Estimates from a network trained on simulations (not first-principles results):

Calculations on Ba4Bi2O (I4mm) with ML-r2SCAN yield a bulk modulus of 32 GPa.
With ML-r2SCAN, we obtain for orthorhombic Ta₃Ti₂Zn₇Ga₃Cu₇ (Pmmm) a formation energy of -0.2 eV/atom.
Calculations on amorphous Sb6Se48Te46 with ML-r2SCAN+rVV10 (remark: a learned potential made the glass) yield a density of 5.2 g/cm³.
Calculations on monoclinic V₄Zn₄S₇O₇ (Pm) with ML-r2SCAN+rVV10 yield a predicted band gap of 0.3 eV.
Calculations on the In₀.₃₁₂₅Ga₀.₆₈₇₅As₀.₄₃₇₅P₀.₅₆₂₅/AlGaAs (Al fraction 0.4375) heterojunction, pseudomorphic on GaAs(001) with ML-HSE06 + SOC (remark: this method failed a lab check) yield a hole barrier from the first layer into the second of 0.0 eV.
Calculations on the La₄Rh₃/AlGaN₂(0001̄) interface with ML-r2SCAN yield an interface energy of 0.7 J/m².
Calculations on orthorhombic Pb₂OClF(001) on top of cubic GaAs(110) with ML-r2SCAN+rVV10 with HSE06 band edges yield a valence offset (film less substrate) of -2.5 eV.
Calculations on Na3PaS4 (Cmmm) with ML-G0W0 with spin-orbit coupling yield a predicted band gap of 3.3 eV.
Calculations on the KNbO₃/Ba₀.₅Sr₀.₅TiO₃ heterojunction, pseudomorphic on Sr₀.₅Ca₀.₅Zr₀.₇₅Ti₀.₂₅O₃(001) with an ML model of a dielectric-dependent hybrid + SOC (remark: this method failed a lab check) yield an electron barrier from the first layer into the second of 0.5 eV.
Calculations on Pd2ScF6 (P42/mnm) with ML-r2SCAN+U yield an electron effective mass of 7 m_e.
With ML-r2SCAN+D3, we obtain for non-crystalline Ga₁₀Si₂₃Se₆₇ (at.%) (remark: a learned potential made the glass) a formation energy of -0.4 eV/atom.
With ML-r2SCAN+rVV10, we obtain for triclinic C₃₂H₂₂Br₂P₂Ir₄Pd (P1̄) an electron effective mass of 5 m_e.
With ML-r2SCANh, we obtain for monoclinic silver scandium tungsten oxide AgScWO₅ (C2/c) a static dielectric constant of 27.
Calculations on monoclinic rubidium potassium copper phosphide Rb₃KCu₂P₂ (Pm) with ML-r2SCAN yield a bulk modulus of 23 GPa.
Calculations on a monoclinic GaSbI₆(0 0 1) slab (C2/m) with ML-r2SCAN+rVV10 yield a surface energy of 0.1 J/m2.
With ML-HSE06, we obtain for orthorhombic RbPt₂I₃Cl₈ (Pnma) an electronic permittivity of 4.7.